Estimates, from a fitted model

For each compound: ML-estimated average volume per atom [Å³ per atom]; ML-estimated incompressibility [GPa]
TiSe2Br12: 33.7, 9.1
Cl<sub>11</sub>Pb<sub>5</sub>Tl: 27.2, 27.5
ScIn: 22.7, 67
Sn3B5I: 16.50, 85
Al<sub>3</sub>CoO<sub>6</sub>: 8.84, 240
Co<sub>4</sub>Nb<sub>3</sub>O<sub>7</sub>: 11.08, 176
Ba2Co3Si3HO13: 12.65, 82
NiGe3Bi4: 24.5, 57